| Compound | Symmetry | Theory | Predicted Eg [eV] |
|---|---|---|---|
| Gd3Bi6At2IO12 | P2/m | ML-r2SCAN | 1.23 |